crystal & functional & remark & result \\
\hline
AlAs0.1875Sb0.8125/In0.3125Al0.6875As0.5625Sb0.4375 on InAs(001) & ML-HSE06 + SOC & this method failed a lab check & band offset CBM(second layer) − CBM(first layer) -0.23 eV \\
a-Al$_{2}$O$_{3}$/crystalline W$_{3}$Pt interface, interfacial oxygen 7 nm⁻² & ML-DFT (r2SCAN) & a learned potential made the glass; this method failed a lab check & gate electrode EWF 5.22 eV \\